| compound | symmetry | theory | cohesive energy [eV/atom] |
|---|---|---|---|
| tetragonal SrNi4In2 | I4/mcm | ML-r2SCAN meta-GGA | 3.7 |